Predictions of a model fitted to DFT for possibly hypothetical materials

ML-r2SCAN+rVV10 and r2SCAN predicts that Bi$_2$Te$_3$ (P2$_1$/m) has an α$_h$ of 0.68.

ML-r2SCAN meta-GGA gives WCa$_3$O$_6$ (R$\bar{3}$) an α$_h$ of 6.3.

ML-r2SCAN meta-GGA predicts that Na$_3$AlW$_2$O$_{14}$As$_2$ (P$\bar{1}$) has an α$_h$ of 9.1.

ML-r2SCAN meta-GGA predicts that Ga$_4$Zn$_2$Ac$_2$O$_{11}$ (P2$_1$) has an α$_h$ of 7.3.

ML-r2SCAN+rVV10 and r2SCAN predicts that ordered Cs$_{0.875}$K$_{0.125}$LaO$_2$ (I$\bar{4}$3m) has an α$_h$ of 5.2.

ML-r2SCAN meta-GGA gives Ti$_2$Zr$_4$Sr$_3$Ba$_3$O$_{18}$ (P$\bar{1}$) an α$_h$ of 4.5.

ML-r2SCAN meta-GGA predicts that ordered Mg$_{0.5}$Cd$_{0.5}$GeP$_2$ (I$\bar{4}$) has an α$_h$ of 0.234.

ML-r2SCAN+rVV10 and r2SCAN predicts that ScGeI$_3$ (P$\bar{3}$1m) has an α$_h$ of 1.51.